# A fitted model's guesses for known or invented materials (not simulated directly)

Within ML-r2SCAN+rVV10, the (11-20) facet of ordered Sr0.5Ca0.5Te (R3m, No. 160) is found to have an ionization energy of 4.71 eV. Within ML-r2SCAN+rVV10, the (001) facet of GeO8Ti3 (P4122, No. 91) is found to have an ionization energy of 7.37 eV. Within ML-r2SCAN, the (100) surface of Ca2GeS4 (Pnma) is found to have an ionization energy of 6.19 eV. Within ML-r2SCAN+rVV10, the (11-20) surface of Rb4MgCl6 (R-3c) is found to have an ionization energy of 6.15 eV. Within ML-r2SCAN+rVV10, the (40-1) facet of C12H17NO4 (C2/c, No. 15) is found to have an ionization energy of 5.48 eV. Within ML-r2SCAN+D4, the (100) facet of Br6Nb4STe (P212121, No. 19) is found to have an ionization energy of 5.09 eV. The (130) facet of GeNa3Po3 (C2/c, No. 15) was studied in ML-r2SCAN+rVV10, where its ionization energy equals 4.18 eV. The (20-21) surface of La3AuSnS7 (P63) was studied in ML-r2SCAN, where its ionization energy equals 5.45 eV. The (110) facet of ordered Mg0.5Cd0.5S (Pna21, No. 33) was studied in ML-r2SCAN, where its ionization energy equals 6.54 eV. Within ML-r2SCAN, the (110) facet of As4BCsF4O6 (F-43m, No. 216) is found to have an ionization energy of 6.88 eV. The (001) facet of COSTh2 (I-4m2, No. 119) was studied in ML-r2SCAN+rVV10, where its ionization energy equals 4.88 eV. Within ML-r2SCAN+rVV10, the (001) facet of manganese(II) oxide (MnO) (Cmce, No. 64) is found to have an ionization energy of 4.16 eV. The (100) facet of BNaO6Si2 (I41/acd, No. 142) was studied in ML-r2SCAN, where its ionization energy equals 6.66 eV. The (0001) facet of strontium perrhenate (SrRe2O8) (P-3m1, No. 164) was studied in ML-r2SCAN, where its ionization energy equals 8.99 eV. The (11-20) facet of AlCaNiO6Pr (R3, No. 146) was studied in ML-r2SCAN (remark: 4f levels left out), where its ionization energy equals 6.55 eV. Within ML-r2SCAN+D4, the (001) facet of At4CuGa (P4/nbm, No. 125) is found to have an ionization energy of 5.32 eV.